A fitted model's guesses (not first-principles results):

Crystal, Symmetry, Case, Functional, Result
Al8P6Te3, "P3m1, No. 156", -, ML-r²SCAN+rVV10, mean lattice thermal conductivity with one isotope of each element at 300 K by the Boltzmann equation in r2SCAN 15.8 W/(m K)
Zn3Be4O7, "P6_3, No. 173", at 300 K, ML-r2SCAN meta-GGA, isotopically pure lattice thermal conductivity 22.0 W/(m K)